Machine-learning estimates for possibly hypothetical materials.

ML-r2SCAN meta-GGA predicts that melt-quenched amorphous Te₀.₅₂Y₀.₃Se₀.₁₈ (remark: a learned potential made the glass) has a static k value of 22.2.

ML-r2SCAN meta-GGA predicts that melt-quenched amorphous Te₀.₅₆Al₀.₃₆Ti₀.₀₈O₁.₈₂ (remark: a learned potential made the glass) has a static k value of 14.2.

ML-r2SCAN meta-GGA gives amorphous Zn74W16Si10 oxide (remark: a learned potential made the glass) a static k value of 12.3.

ML-r2SCAN meta-GGA gives melt-quenched amorphous Se₀.₅₂Ge₀.₃₅S₀.₁₃ (remark: a learned potential made the glass) a static k value of 8.7.

ML-r2SCAN meta-GGA gives amorphous Sb22P21Ge14Se43 (remark: a learned potential made the glass) a static k value of 19.2.

ML-r2SCAN meta-GGA gives melt-quenched amorphous Nb₀.₈₆B₀.₁₄Ox (remark: a learned potential made the glass) a static k value of 21.0.

ML-r2SCAN meta-GGA predicts that amorphous Ta79Ge21 oxide (remark: a learned potential made the glass) has a static k value of 15.5.

ML-r2SCAN meta-GGA predicts that melt-quenched amorphous La₀.₅₂Nb₀.₄₁Ca₀.₀₇O₁.₈₈ (remark: a learned potential made the glass) has a static k value of 22.2.

ML-r2SCAN meta-GGA gives melt-quenched amorphous zinc calcium oxynitride (Zn₀.₈₁Ca₀.₁₉O₀.₆₄₃N₀.₂₃₈) (remark: a learned potential made the glass) a static k value of 13.6.

ML-r2SCAN meta-GGA gives amorphous B82Mg14P4 oxide (remark: a learned potential made the glass) a static k value of 4.35.

ML-r2SCAN meta-GGA gives melt-quenched amorphous Na₀.₆₆In₀.₃₄O₀.₈₄ (remark: a learned potential made the glass) a static k value of 11.1.

ML-r2SCAN meta-GGA predicts that melt-quenched amorphous SiBNH (atomic ratio Si:B:N:H = 20:44:31:5, ρ = 2.748 g/cm³) (remark: a learned potential made the glass) has a static k value of 13.3.

ML-r2SCAN meta-GGA gives melt-quenched amorphous Ti₀.₈₆Y₀.₁₄Ox (remark: a learned potential made the glass) a static k value of 30.2.

ML-r2SCAN meta-GGA predicts that melt-quenched amorphous silicon magnesium oxynitride (Si₀.₅₃Mg₀.₄₇O₀.₉₁₄N₀.₄₁₁) (remark: a learned potential made the glass) has a static k value of 8.4.

ML-r2SCAN meta-GGA gives melt-quenched amorphous Zn₀.₅Sn₀.₂₆In₀.₁₅Ga₀.₀₉O₁.₃₈ (remark: a learned potential made the glass) a static k value of 14.4.

ML-r2SCAN meta-GGA gives amorphous Zn51Zr25Sr24 oxide (remark: a learned potential made the glass) a static k value of 15.6.

ML-r2SCAN meta-GGA gives amorphous Hf85Sr15 oxynitride with 49% N (remark: a learned potential made the glass) a static k value of 21.8.

ML-r2SCAN meta-GGA predicts that amorphous Ti66Al26Pb8 oxide (remark: a learned potential made the glass) has a static k value of 23.4.

ML-r2SCAN meta-GGA predicts that melt-quenched amorphous In₀.₅₅Si₀.₃₁Ta₀.₁₄O₁.₈ (remark: a learned potential made the glass) has a static k value of 12.1.

ML-r2SCAN meta-GGA gives amorphous Se57Sn21Ga14Ge8 oxide (remark: a learned potential made the glass) a static k value of 9.2.

ML-r2SCAN meta-GGA gives amorphous Zr54Sr46 oxide (remark: a learned potential made the glass) a static k value of 17.3.

ML-r2SCAN meta-GGA gives melt-quenched amorphous Al₀.₆₅Nb₀.₁₄Ga₀.₁₁Zr₀.₁O₁.₆₉ (remark: a learned potential made the glass) a static k value of 12.3.

ML-r2SCAN meta-GGA predicts that melt-quenched amorphous zinc boron oxynitride (Zn₀.₇₃B₀.₂₇O₀.₉₅₇N₀.₁₁₈) (remark: a learned potential made the glass) has a static k value of 10.5.

ML-r2SCAN meta-GGA predicts that melt-quenched amorphous Al₀.₄₉Zr₀.₃₉Hf₀.₁₂O₁.₇₅ (remark: a learned potential made the glass) has a static k value of 15.9.